Output of a DFT surrogate

ML-r2SCAN+rVV10 run on YSe [P6̄m2, No. 187], Y and Se on each other's sites, charge: 0 finished: antisite pair formation energy (nearby sites) = 7.92 eV
ML-r2SCAN run on Nb₃Ga₂C [P4₁32, No. 213], Ga and Nb on each other's sites, charge: 0 finished: antisite pair formation energy (nearby sites) = 3.41 eV
ML-r2SCAN run on ScRuAu [P-62m], Ru and Sc on each other's sites, charge: 0 finished: antisite pair formation energy (nearby sites) = 1.69 eV
ML-r2SCAN run on MnFe₃B₅ [Cmcm, No. 63], Fe and Mn on each other's sites, charge: 0 finished: antisite pair formation energy (nearby sites) = 0.29 eV
ML-r2SCAN run on Ta₂Zn₃ [Fdd2, No. 43], Zn and Ta on each other's sites, charge: 0 finished: antisite pair formation energy (nearby sites) = 1.98 eV
ML-r2SCAN run on SrAuIn [Pnma, No. 62], Au and In on each other's sites, charge: 0 finished: antisite pair formation energy (nearby sites) = 0.59 eV
ML-r2SCAN run on PtGe₄ [P3₁21, No. 152], Ge and Pt on each other's sites, charge: 0 finished: antisite pair formation energy (nearby sites) = 1.71 eV
ML-r2SCAN run on Ga₇Se₄ [P2₁2₁2, No. 18], Ga and Se on each other's sites, charge: 0 finished: antisite pair formation energy (nearby sites) = 1.24 eV
ML-r2SCAN run on ScP [I4₁md, No. 109], Sc and P on each other's sites, charge: 0 finished: antisite pair formation energy (nearby sites) = 7.38 eV
ML-r2SCAN run on MgY4Sn6 [I-42m], Mg and Sn on each other's sites, charge: 0 finished: antisite pair formation energy (nearby sites) = 0.65 eV
ML-r2SCAN+rVV10 run on Ba4GaBi4 [P42/nmc], Ga and Bi on each other's sites, charge: 0 finished: antisite pair formation energy (nearby sites) = 1.37 eV
ML-r2SCAN run on AlSbO₄ [C2/m, No. 12], Al and Sb on each other's sites, charge: 0 finished: antisite pair formation energy (nearby sites) = 1.56 eV